B₈Ga₃AlAs₁₂ (I4̄, tetragonal) / ML-HSEsol / estimated energy gap: 1.7 eV